{"formula": "junction between GaP0.0625As0.9375 and ZnS0.6875Se0.25Te0.0625 on a (110) GaAs substrate", "xc": "ML-HSE06 with spin–orbit coupling", "remark": "this method failed a lab check", "CBO (ZnS0.6875Se0.25Te0.0625 relative to GaAs0.9375P0.0625) [eV]": -0.01}
{"formula": "O8Rb2RuSb2", "sg": "C2/m, #12", "xc": "ML-r2SCAN+U", "estimated bandgap energy [eV]": 0.89}
{"formula": "RhSi3Ti3", "sg": "Cmcm, #63", "case": "(041) slab", "xc": "ML-r²SCAN", "ΔE_H* (r2SCAN) [eV]": -0.81}
{"formula": "C12H13N3O4S", "sg": "I4/m, #87", "xc": "ML-r2SCAN+rVV10", "remark": "without LO-TO splitting", "highest Γ-point phonon frequency [1/cm]": 3378}
{"formula": "BaNbO6Sb", "sg": "P-31c, #163", "case": "Li(i) defect", "xc": "ML-r2SCAN with HSE06 band edges", "remark": "further charges may be stable", "(+/0) charge transition level above the VBM [eV]": 3.67}
{"formula": "PtGa2 on 6H-SiC(000-1)", "xc": "ML-r²SCAN", "interfacial energy γ [J/m2]": 1.60}
{"formula": "Cu(110)/SnO monolayer", "xc": "ML-r2SCAN+rVV10 with HSE06 band edges", "remark": "this method failed a lab check", "n-type Schottky barrier height [eV]": 1.64}
{"formula": "Sr3In2Sn2", "sg": "Immm", "case": "In and Sn on each other's sites, charge: 0", "xc": "ML-r²SCAN", "total energy change on exchanging the positions of two nearby atoms [eV]": 0.41}
{"formula": "PdPtB", "sg": "P212121", "case": "(100) surface", "xc": "an ML model of the study of adsorption in HSE06+D4 (starting from r2SCAN's structures)", "HSE06+D4 adsorption energy of hydrogen [eV]": -0.59}
{"formula": "Ni(001)/Bi2O3(−101) interface", "xc": "ML-r2SCAN+rVV10 with HSE06 band edges", "n-type Schottky barrier height [eV]": 1.48}
{"formula": "Ba5MgTe6", "sg": "C2/m", "case": "(010) surface, from the bulk band edges", "xc": "ML-r2SCAN+rVV10", "ionization potential [eV]": 4.40}
{"formula": "Ba4O10PtSn2", "sg": "Cmce, #64", "case": "for T = 300 K", "xc": "ML-r²SCAN", "lattice thermal conductivity κ_l in the absence of isotopic disorder [W m-1 K-1]": 1.70}
{"formula": "amorphous Si21.4Sr15.5Y1.9O61.2", "xc": "ML-r²SCAN", "remark": "a learned potential made the glass", "form. energy [eV per atom]": -3.16}
{"formula": "Br6Cs2Hf", "sg": "Fm-3m, #225", "xc": "ML-r2SCAN+rVV10", "electron effective mass [m0]": 1.95}
{"formula": "Ni3S", "sg": "Cmcm, #63", "case": "V(Ni)⁰ defect, nickel chemical potential at its upper limit", "xc": "ML-r²SCAN", "formation energy [eV]": 0.26}
{"formula": "orthorhombic Ru2Si(001)/tetragonal BAsO4(100) contact", "xc": "ML-r2SCAN+rVV10 with HSE06 band edges", "remark": "this method failed a lab check", "n-type Schottky barrier height [eV]": 1.61}
{"formula": "LaRh5", "sg": "P6/mmm, #191", "case": "(10-11) slab", "xc": "ML-r²SCAN", "E_surf [J/m2]": 1.90}
{"formula": "junction between Ge0.9375Si0.0625 and Ge on a (001) Si0.75Ge0.25 substrate", "xc": "ML-HSE06 with spin–orbit coupling", "remark": "this method failed a lab check", "VBO (Si0.0625Ge0.9375 relative to Ge) [eV]": -0.07}
{"formula": "MoTe2", "sg": "P-6m2", "case": "Nb on Mo's site", "xc": "ML-DD-RSH-CAM", "remark": "further charges may be stable", "acceptor ionization energy (0/-) [eV]": 0.20}
{"formula": "C11H11MnN3O8", "sg": "P-1, #2", "xc": "ML-r2SCAN+rVV10", "G-modulus [GPa]": 10.8}
{"formula": "GaMg4Sr5", "sg": "P4/mmm, #123", "xc": "ML-r²SCAN", "room-temperature resistivity [μΩ-cm]": 27.2}
{"formula": "Fe3Li5MnO10Ti", "sg": "P63mc, #186", "xc": "ML-r2SCAN+U", "electron effective mass [m0]": 5.6}
{"formula": "Ag5GaZn", "sg": "P4/mmm, #123", "case": "(001) slab", "xc": "ML-RPBE", "RPBE ΔE_ads(*Cl) [eV]": -0.77}
{"formula": "HfK2Pt3S6", "sg": "R-3m, #166", "case": "V(S)⁰ defect, sulfur chemical potential at its upper limit", "xc": "ML-r2SCAN+rVV10", "formation energy [eV]": 2.77}